Machine-learning estimates, not calculations

| Crystal | Symmetry | System | Functional | Remark | Result |
|---|---|---|---|---|---|
| trigonal lanthana (La₂O₃) | P-3m1 | migration of the Se interstitial, hexagonal, neutral | estimated HSE06 | - | migration barrier 0.87 eV |
| diamond (carbon) | - | Fe in an interstitial position paired with substitutional P | ML-HSE06 | - | binding energy (positive if they attract) (Fermi level at mid-gap) -0.81 eV |
| CaF2 | Fm-3m | N on F's site next to Na on Ca's site | surrogate HSE06 | - | binding energy (positive if they attract) (N_F(+3) + Na_Ca(0) → N_F–Na_Ca(+3)) 1.6 eV |
| monoclinic HZO (HfZrO₄) | Pc | Sr atom occupying a Hf lattice site paired with a Br atom occupying an O lattice site, alloy with ordered site occupancy | surrogate HSE06 | shallow levels aren't counted | transition level above valence band (+4/+3) 0.36 eV |
| wurtzite GaN | P63mc | Ca on Ga's site next to Ge on Ga's site | ML-HSE06 | - | binding energy (positive if they attract) (Ca_Ga(-1) + Ge_Ga(+1) → Ca_Ga–Ge_Ga(0)) 0.56 eV |
| monoclinic hafnia | P2₁/c | H in an interstitial position paired with Co in an interstitial position | estimated HSE06 | - | binding energy (positive if they attract) (Co_i(-1) + H_i(-1) → Co_i–H_i(-2)) 0.17 eV |
| zinc-blende boron nitride | - | vanadium in an interstitial position paired with a Ti atom occupying a B lattice site | surrogate HSE06 | - | binding energy (positive if they attract) (Ti_B(-1) + vanadium_i(-1) → Ti_B–vanadium_i(-2)) 2.03 eV |
| rutile titania | - | Co in an interstitial position paired with an Ag atom occupying a Ti lattice site | estimated HSE06 | shallow levels aren't counted | transition level above valence band (0/-1) 1.14 eV |
| bixbyite indium(III) oxide | Ia-3 | O self-interstitial paired with a Cd atom occupying an In lattice site | ML-predicted HSE06 | - | binding energy (positive if they attract) (between neutral defects) 1.15 eV |
| m-zirconium dioxide | - | Sc atom occupying a Zr lattice site paired with a Cu atom occupying a Zr lattice site | ML-predicted HSE06 | shallow levels aren't counted | transition level below conduction band (-2/-3) 3.01 eV |
| α-SnO | P4/nmm | Na on Sn's site next to Ti on Sn's site | ML-predicted HSE06 | - | binding energy (positive if they attract) (Na_Sn(-1) + Ti_Sn(0) → Na_Sn–Ti_Sn(-1)) 0.02 eV |
| cubic silicon carbide (SiC) | F-43m | diffusion of Si-site Zn via Si vacancies, 3C, +2 charge state | ML-estimated HSE06 | - | migration barrier 5.01 eV |
| monoclinic IGZO (InGaZnO₄) | P2/m | Nb atom occupying an In lattice site paired with a Br atom occupying an O lattice site, alloy with ordered site occupancy | surrogate HSE06 | - | binding energy (positive if they attract) (Fermi level at the conduction band's bottom) -0.67 eV |
| zinc-blende SiGe | F-43m | Mg atom occupying a Si lattice site paired with a B atom occupying a Ge lattice site, alloy with ordered site occupancy | surrogate HSE06 | - | binding energy (positive if they attract) (B_Ge(-1) + Mg_Si(0) + h⁺ → B_Ge–Mg_Si(0)) 0.47 eV |
| zinc-blende ZnTe | - | Lu atom occupying a Zn lattice site paired with a Cl atom occupying a Te lattice site | ML-HSE06 | - | binding energy (positive if they attract) (Fermi level at the conduction band's bottom) 0.86 eV |
| cubic yttria (Y₂O₃) | Ia-3 | migration of the B interstitial, bixbyite, -1 charge state | ML-estimated r2SCAN | - | migration barrier 1.85 eV |
| wurtzite ZnO | P63mc | Nb on Zn's site next to Ti on Zn's site | surrogate HSE06 | shallow levels aren't counted | transition level above valence band (+4/+3) 1.19 eV |
| wurtzite beryllia | - | F in an interstitial position paired with a Mg atom occupying a Be lattice site | surrogate HSE06 | - | binding energy (positive if they attract) (between neutral defects) 0.71 eV |
| beta-silicon nitride | - | Zn atom occupying a Si lattice site paired with a Ti atom occupying a Si lattice site | surrogate HSE06 | - | binding energy (positive if they attract) (Ti_Si(0) + Zn_Si(-1) → Ti_Si–Zn_Si(-1)) 0.18 eV |
| cubic boron arsenide | - | Cl in an interstitial position paired with a Si atom occupying an As lattice site | ML-HSE06 | shallow levels aren't counted | transition level below conduction band (-1/-2) 0.07 eV |
| CuAu-I ordered GaInAs₂ | - | In vacancy paired with an Al atom occupying a Ga lattice site, alloy with ordered site occupancy | estimated HSE06 | shallow levels aren't counted | transition level above valence band (0/-1) 0.13 eV |
| cubic titanium monocarbide (TiC) | Fm-3m | diffusion of C-site Ta via C vacancies, rock-salt | ML-predicted r2SCAN | - | migration barrier 4.91 eV |
| zircon-type hafnium orthosilicate | - | Cu in an interstitial position paired with a W atom occupying a Si lattice site | ML-estimated HSE06 | shallow levels aren't counted | transition level above valence band (+4/+3) 1.4 eV |
| cubic silicon (Si) | Fd-3m | migration of the Cu interstitial, diamond-cubic, +2 charge state | ML-estimated HSE06 | - | migration barrier 0.32 eV |